Properties predicted by machine learning for possibly hypothetical materials (not calculations):

[ML-r²SCAN with HSE06's shift] a-Te0.76Bi0.17As0.07 (remark: a learned potential made the glass; this method failed a lab check): predicted optical band gap Eg from the Tauc plot = 0.7 eV